Estimates, from a fitted model

Table. ML-estimated band-gap energy [electronvolts].
Al0.42Ga0.58As, 2.0
Ca2 N3 Ta1, 2.7
Mn0.79Cd2.21TeO6, 2.3
Ba2 Ga1 In1 S5, 3.1
Mg2Si0.49Sn0.5P0.0075Bi0.0025, 0.51
Ag1 Ba4 In1 O6, 3.0
MoS0.57Se1.43, 1.6
Eu1 Se4 Si1 Tl2, 1.7
AgIn0.9Dy0.1O2, 2.9
Ag2 Cd5 Se3 Si1 Te5, 1.3
Cs2Li0.5Ag0.5Br2I, 4.3
CdSnAs1.8P0.2, 0.31
Gd1 Rb1 S4 Si1, 3.8
KSc0.97In0.03P2O7, 6.0
ScC6N9, 4.6
Sn0.08Ge0.92Se, 1.1